All results below come from a machine-learned surrogate that estimates what the named method would give; none is a calculation or measurement. Some random noise has been added.

Surrogate r2SCAN relaxed adhesion energy (work per area to split the interface, minimized over which surface keeps the impurity) for Y(0001) deposited over an amount of fluorine equivalent to 1/3 ML on HfC(001) (remark: not checked against measurements): 1.89 J/m².
The surrogate r2SCAN number for the interfacial work of separation of the interface between Ru(0001) and B-terminated NbB₂(0001) containing 3.4e14 atoms/cm² of hydrogen (remark: not checked against measurements) is 3.6 J/m².
The surrogate r2SCAN+rVV10 interfacial work of separation for the W(110)/SrO-terminated SrTiO₃(001) interface with hydrogen at a coverage of 1/4 ML (remark: this method failed a lab check: a work of adhesion's change between two substrates) is 1.0 J/m².
Our surrogate r2SCAN+rVV10 estimate of the work of separation (relaxed separated slabs minus the joined interface, per unit area, with the impurity on its preferred side) for Cu(001) deposited over chromium at a dose of 2.5e14 cm^-2 on TiN(001) (remark: this method has passed no lab check, and failed one on pairs that react) is about 2.0 J/m².
According to surrogate r2SCAN+rVV10, the relaxed work of adhesion for TiAl(101) in contact with CaF₂(111) across an interface containing a sheet density of 5.9e14 manganese atoms per cm² (remark: this method failed a lab check: a work of adhesion's change between two substrates) equals 0.7 J/m².
